Calculated results with some random noise added

α-Al$_{2}$O$_{3}$ (space group R-3c), complex of an oxygen-site vacancy and an oxygen-site vacancy
functional: approximate HSE06
charge-state transition level (2−/−) referenced to the VBM: 7.27 eV

m-O$_{2}$Zr, complex of a hydrogen interstitial and calcium replacing zirconium
functional: approximate HSE06
charge-state transition level (3−/−) referenced to the VBM: 3.95 eV

wurtzite GaN (space group P6$_{3}$mc), complex of a fluorine interstitial and iron replacing gallium
functional: approximate HSE06
remark: Fe_Ga–F_i can rearrange into a lower defect; F_i can rearrange into a lower defect
E$_{bind}$ for (Fe$_{Ga}$-F$_{i}$)$^{-}$ from Fe$_{Ga}^{0}$ + F$_{i}^{-}$ (positive if bound): 0.32 eV

monoclinic HfO2 (space group P21/c), Sr on Hf's site next to Ti on Hf's site
functional: approximate HSE06
remark: the host may rearrange around Sr_Hf–Ti_Hf(0); the host may rearrange around Sr_Hf(0)
E$_{bind}$ for neutral pair from neutral constituents (positive if bound): 1.26 eV

alpha-quartz O$_{2}$Si (space group P3$_{2}$21), complex of a silicon-site vacancy and fluorine replacing oxygen
functional: approximate HSE06
remark: F_O–v_Si(-3) may not be converged; the host may rearrange around v_Si(-2)
E$_{bind}$ for (F$_{O}$-V$_{Si}$)$^{3-}$ from F$_{O}^{-}$ + V$_{Si}^{2-}$ (positive if bound): 6.13 eV